Machine-learning estimates, not calculations

| compound | symmetry | case | theory | result |
|---|---|---|---|---|
| bixbyite indium(III) oxide | - | titanium-for-indium substitution neighboring a beryllium-for-indium substitution (Ti_In–Be_In) | estimated HSE | binding energy (positive if they attract) (Fermi level at the conduction band's bottom) 0.48 eV |
| zircon-type hafnium orthosilicate | - | nitrogen-for-oxygen substitution neighboring an arsenic-for-silicon substitution (N_O–As_Si) | ML-HSE | binding energy (positive if they attract) (As_Si(+1) + N_O(+1) → As_Si–N_O(+2)) -0.05 eV |
| zinc-blende Si0.5Ge0.5 | F-43m | nickel interstitial neighboring a germanium-site vacancy (Ni_i–V_Ge), ordered mixed crystal | surrogate HSE | binding energy (positive if they attract) (v_Ge(-2) + Ni_i(0) → v_Ge–Ni_i(-2)) 1.85 eV |
| monoclinic hafnia | P21/c | hafnium-site vacancy neighboring an aluminum-for-hafnium substitution (V_Hf–Al_Hf) | ML-HSE | binding energy (positive if they attract) (Fermi level at the host's own trapped hole's level) 0.15 eV |
| c-silicon | - | cobalt interstitial neighboring silver on a lattice site (Co_i–Ag_Si) | ML-HSE | binding energy (positive if they attract) (Ag_Si(-1) + Co_i(+1) → Ag_Si–Co_i(0)) 1.1 eV |
| CuAu-I ordered InGaAs2 | P-4m2 | Sc on In's site next to Sn on Ga's site, an ordered alloy | ML-estimated HSE | binding energy (positive if they attract) (Sc_In(0) + Sn_Ga(+1) → Sc_In–Sn_Ga(+1)) 0 eV |
| cubic scandia | Ia-3 | nickel interstitial neighboring a carbon-for-scandium substitution (Ni_i–C_Sc) | ML-estimated HSE | binding energy (positive if they attract) (C_Sc(+1) + Ni_i(+3) → C_Sc–Ni_i(+4)) 0.89 eV |
| tetragonal SrTiO3 | I4/mcm | Cl on O's site next to a vacancy of O | ML-predicted HSE | binding energy (positive if they attract) (Cl_O(+1) + v_O(+2) → Cl_O–v_O(+3)) 0.02 eV |